Machine-learning estimates, not calculations

[ML-r²SCAN+rVV10] tetragonal MoO2(001)/InI(010) stack (remark: this method failed a lab check: work of separation): work of separation = 0.95 J/m²
[ML-r²SCAN+rVV10] YRh2(100)/Cs2TeBr6(100) stack (remark: this method failed a lab check: work of separation): work of separation = 0.61 J/m²
[ML-r²SCAN+rVV10] NbIr(100)/hexagonal BN(0001) stack (remark: this method failed a lab check: work of separation): work of separation = 0.89 J/m²
[ML-r²SCAN+rVV10] Ta(110)/ZrC(100) stack: work of separation = 3.6 J/m²
[ML-r²SCAN+rVV10] Ba4Ta2O9(0001)/cubic ZrO2(111) stack: work of separation = 0.4 J/m²
[ML-r²SCAN+rVV10] KSmS2(10-11)/SnO2(100) stack: work of separation = 0.66 J/m²
[ML-r²SCAN+rVV10] Be(10-10)/YB4(001) stack: work of separation = 2.93 J/m²
[ML-r²SCAN+rVV10] ZnF2(110)/Ag2GeS3(110) stack: work of separation = 0.63 J/m²